# A fitted model's guesses for real and hypothetical materials

Calculations on Re(0001) deposited on CeO2(110) (fluorite structure) with ML-r2SCAN+rVV10 (remark: this method failed a lab check) yield a work of separation W_sep of 1.93 J m⁻².

With ML-r2SCAN+rVV10, we obtain for V(110) deposited on MoSi2(101) (molybdenum disilicide structure) (remark: this method failed a lab check) a work of separation W_sep of 4.77 J m⁻².

Calculations on Al(111) deposited on CaMoO4(112) (scheelite structure) with ML-r2SCAN+rVV10 (remark: this method failed a lab check) yield a work of separation W_sep of 0.80 J m⁻².

With ML-r2SCAN+rVV10, we obtain for K(110) deposited on YF3(010) (β-YF3 structure) (remark: this method failed a lab check) a work of separation W_sep of 0.24 J m⁻².

With ML-r2SCAN+rVV10, we obtain for Re(0001) on OsO2(101) (rutile structure) (remark: this method failed a lab check) a work of separation W_sep of 3.39 J m⁻².

With ML-r2SCAN+rVV10, we obtain for Sr(001) deposited on Al2O3(11−20) (corundum structure) (remark: this method failed a lab check) a work of separation W_sep of 1.17 J m⁻².

With ML-r2SCAN+rVV10, we obtain for Fe(110) on Ti-ended TiB2(0001) (aluminium diboride structure) (remark: this method failed a lab check) a work of separation W_sep of 5.10 J m⁻².

With ML-r2SCAN+rVV10, we obtain for Na(110) deposited on MoSi2(001) (molybdenum disilicide structure) (remark: this method failed a lab check) a work of separation W_sep of 1.42 J m⁻².

With ML-r2SCAN+rVV10, we obtain for Ba(110) deposited on PbWO4(101) (scheelite structure) (remark: this method failed a lab check) a work of separation W_sep of 1.40 J m⁻².

Calculations on Ag(001) deposited on LiTaO3(10−10) (lithium niobate structure) with ML-r2SCAN+rVV10 (remark: this method failed a lab check) yield a work of separation W_sep of 0.64 J m⁻².

Calculations on Nb(110) deposited on Ti-terminated Ti2AlC(0001) (211 MAX structure) with ML-r2SCAN+rVV10 (remark: this method failed a lab check) yield a work of separation W_sep of 4.56 J m⁻².

With ML-r2SCAN+rVV10, we obtain for Al(111) deposited on Nb2O5(111) (B-type pentoxide structure) (remark: this method failed a lab check) a work of separation W_sep of 1.11 J m⁻².